Machine-learning estimates, not calculations

wurtzite AlN, Ge in place of one Al atom paired with Ta replacing an Al atom / estimated HSE06 / binding energy of the pair in charge state -2 1.17 eV
4H-SiC (space group P63mc), substitutional Cl on the C sublattice paired with a Cl interstitial / ML-HSE06 / charge-neutral pair binding energy 2.6 eV
zinc-blende GaAs, Ta_Ga-Te_As complex / ML-estimated HSE06 / pair binding energy for a Fermi level at the conduction band's bottom 0.31 eV
rock-salt MgO, one Fe atom in place of a host Mg atom paired with a single Li atom replacing Mg at nearest-neighbour distance / estimated HSE06 / binding energy (positive if they attract) (Fe_Mg(+2) + Li_Mg(-1) → Fe_Mg–Li_Mg(+1)) 1.03 eV
theta-Al2O3 (space group C2/m), first-neighbour pair formed by the Fe-on-Al substitution and a single Ge atom replacing Al / ML-HSE06 / complex binding energy, Fe_Al(0) + Ge_Al(+1) → Fe_Al–Ge_Al(+1) -0.02 eV
polar orthorhombic HfO2, nearest-neighbour pair of a single B atom replacing Hf and the La-on-Hf substitution / ML-estimated HSE06 / binding energy (positive if they attract) (between neutral defects) 1.65 eV
alpha-GaN, Fe_Ga-Hf_Ga complex / surrogate HSE06 / binding energy (positive if they attract) (between neutral defects) 1.14 eV
silicon, extra, interstitial Cu atom beside a Cr interstitial / estimated HSE06 / binding energy (attraction positive) for Cr_i(0) + Cu_i(0) → Cr_i–Cu_i(0) 0.66 eV
rutile GeO2, As_O-Sr_Ge complex / ML-HSE06 / energy lowering upon pairing, As_O(+5) + Sr_Ge(-1) → As_O–Sr_Ge(+4) 4.46 eV
bulk 2H-WS2, complex of a Nb_W substitution and a Re_W substitution / ML-estimated HSE06 / binding energy (positive if they attract) (Fermi level at mid-gap) 0.43 eV
rutile TiO2, Na-on-Ti substitution and a single F atom replacing O on neighbouring sites / ML-predicted HSE06 / binding energy (positive if they attract) (between neutral defects) 3.34 eV
HfZrO4 (space group Pc), one Mg atom in place of a host Hf atom paired with the V_Zr defect at nearest-neighbour distance, an ordered alloy / estimated HSE06 / defect-pair binding energy for Mg_Hf(-1) + v_Zr(0) → Mg_Hf–v_Zr(-1) 1.2 eV
α-CaF2, complex of substitutional P on the F sublattice and a Ti atom occupying a Ca site / ML-predicted HSE06 / energy gain upon P_F(-2) + Ti_Ca(+1) → P_F–Ti_Ca(-1) 2.62 eV
InGaZnO4 (space group P2/m), Li on Ga's site next to interstitial Be, an ordered alloy / ML-HSE06 / neutral-state association energy 6.74 eV
2H-WSe2, vacancy of W next to interstitial Cu / ML-HSE06 / binding energy (positive if they attract) (v_W(-2) + Cu_i(0) → v_W–Cu_i(-2)) 1.73 eV
β-Si3N4, substitutional Ga on the N site and a single Sc atom replacing Si side by side / ML-estimated HSE06 / energy lowering upon pairing, Ga_N(+3) + Sc_Si(0) → Ga_N–Sc_Si(+3) 3.66 eV